Estimated by a model fitted to DFT

At the ML-estimated r²SCAN+rVV10 level, the InGaO3(0001)/Ga2AsP(001) [zincblende (100)] interface shows a work of separation per unit area of 1.83 J m⁻².
At the ML-estimated r²SCAN+rVV10 level, the zirconium(0001)/ruthenium dioxide (101) interface (remark: this method has passed no lab check, and failed one on pairs that react) shows an interface separation energy of 6.05 J m⁻².